monoclinic Mg3ZrSc7Cu14O33 (Cm) was studied in ML-r2SCAN, where its formation energy equals -2.01 eV per atom.
Within ML-r2SCAN with HSE06 band edges, Mn on Zr's site in Ba2ZrTiO6 (Fm-3m) (in the growth that favours it most) (remark: further charges may be stable) is found to have a formation energy with Fermi level in mid gap of 0.80 eV.
Within ML-HSE06, tetragonal Cs3Na2I7 (I4/mmm) is found to have a predicted band gap of 2.05 eV.
Within ML-r2SCAN on a learned potential's paths, Mg vacancy (Vac_Mg) diffusion in triclinic ordered Mg0.6Zn0.2Cd0.2Se (P1) (ion charge: 2, path: the easiest) is found to have a migration barrier of 0.87 eV.
Al0.25Ga0.75Sb/In0.125Al0.4375Ga0.4375Sb on InP(001) was studied in ML-HSE06+SOC (remark: this method failed a lab check), where its electron barrier from the first layer into the second equals -0.06 eV.
Within ML-r2SCAN, monoclinic Sr5Si2N6 (C2/m) is found to have an electronic permittivity by r2SCAN of 4.94.
Within ML-HSE06, an Y atom occupying a Sm lattice site (YSm) in orthorhombic SmF3 (Cmcm) (remark: further charges may be stable; 4f levels left out) is found to have a transition level above valence band (0/-1) of 8.71 eV.
the LaInO3 (010)/In (101) interface was studied in ML-r2SCAN+rVV10 with HSE06 band edges, where its electron barrier equals 1.53 eV.